{"compound": "amorphous Ge76Te12Se12", "method": "ML-r2SCAN+rVV10", "remark": "a learned potential made the glass", "mass per unit volume [g/cm³]": 5.21}
{"compound": "Ca5Al", "space_group": "#123", "method": "ML-DFT-r2SCAN", "plasma frequency [eV]": 3.56}